Formula	Symmetry	Case	Method	Remark	Result
β-Al0.75In0.5Ga0.75O3/β-AlIn0.25Ga0.75O3 on β-Al0.5In0.25Ga1.25O3(010)	-	-	an ML model of a dielectric-dependent hybrid + SOC	this method failed a lab check	conduction-band edge of β-AlIn₀.₂₅Ga₀.₇₅O₃ above that of β-Al₀.₇₅In₀.₅Ga₀.₇₅O₃ 0.64 eV
SrPdSb	I4₁md, No. 109	-	ML-r2SCAN meta-GGA	-	average linear thermal expansion coefficient at room temperature 13.2 ppm/K
Zn₃Rh₃Ga₂ (0001) surface	R3m, No. 160	-	ML-r2SCAN meta-GGA	-	F adsorption energy (r2SCAN) -0.81 eV
barium tellurite	P4₁, No. 76	-	ML-HSE06 hybrid DFT	-	predicted VBM–CBM gap 4.59 eV
monolayer MoSSe (S side down) on ZrSiS	-	-	ML-r2SCAN+rVV10 with HSE06 band edges	this method failed a lab check	n-type SBH 0.55 eV
Ca₂Ir₂Ga₃Sn	Cm, No. 8	-	ML-r2SCAN meta-GGA	-	B0 75 GPa
InAs(001)–LaGa₂ interface	-	-	ML-r2SCAN with HSE06 band edges	this method failed a lab check	n-type SBH -0.67 eV
9R-barium metasilicate	-	promethium-for-barium substitution, under the most favorable growth conditions for the defect	ML-r2SCAN with HSE06 band edges	further charges may be stable	formation energy for EF in the middle of the band gap -0.53 eV
Na₃Ag₃As₂ (0001) surface	R3̄m, No. 166	-	an ML model of the study of adsorption in HSE06+D4 (starting from r2SCAN+rVV10's structures)	-	adsorption energy of sulfur from HSE06 with the D4 dispersion correction -0.37 eV
Ta₂MoO₆	C2/m, No. 12	-	ML-r2SCAN+U	-	predicted VBM–CBM gap 0.30 eV
film of Ir₂P(111) on Ca₃WO₆(001)	-	-	ML-r2SCAN+rVV10 with HSE06 band edges	this method failed a lab check	n-type SBH 1.43 eV
NbOsTe₄ homobilayer	-	-	ML-r2SCAN+rVV10	this method failed a lab check	work of adhesion (Wad) 0.374 J/m^2